Estimates from a network trained on simulations for known or invented materials (not simulated directly).

tetragonal Ti8MnCr8Pd7O48 (space group P42nm, #102) by ML-r2SCAN meta-GGA → plasma energy 0.44 eV
cubic NaBr(110)/monoclinic La2Si2O7(001) by ML-r2SCAN+rVV10 with HSE06 band edges → valence band offset (NaBr relative to La2Si2O7) 0.63 eV
tetragonal Sc2TiSiO7 (space group P-4, #81) by ML-r2SCAN meta-GGA → isotopically pure average lattice thermal conductivity at 300 K (r2SCAN, BTE) 4.0 W m-1 K-1
Sr2LiSmThSi4O14 (space group P-1) by ML-r2SCAN meta-GGA (remark: 4f levels left out) → predicted electronic band gap 5.54 eV
orthorhombic Zn4Si2O7(O3) (space group Imm2, #44) by ML-r2SCAN meta-GGA → isotopically pure average lattice thermal conductivity at 300 K (r2SCAN, BTE) 6.7 W m-1 K-1
tetragonal La2O2Te (space group I4/mmm, #139) by ML-r2SCAN meta-GGA → static dielectric constant κ 22.0
Al3Sc(111) on YOF(0001) (rhombohedral oxyfluoride structure) by ML-r2SCAN+rVV10 (remark: this method failed a lab check) → work of separation 0.43 J/m²
orthorhombic Si2As2O7 (space group Fdd2, #43), paired As-on-Si and Si-on-As antisites, charge: 0 by ML-r2SCAN meta-GGA → formation energy of a pair of neighbouring anti-site defects 2.36 eV
Sr4PS2Cl (space group I4/mmm) by ML-r2SCAN+rVV10 → effective mass (holes) 0.67 m0
triclinic Ti5W2C7 (space group P-1, #2) by ML-r2SCAN meta-GGA → plasma energy 3.82 eV
amorphous silicon lanthanum scandium oxynitride (Si0.58La0.23Sc0.19O0.99N0.533) by an ML model of a learned potential → density (d) 3.95 g cm⁻³
tetragonal K2Mg2Zr2O7 (space group I-42m, #121) by ML-HSE06 hybrid DFT → ε∞ 3.30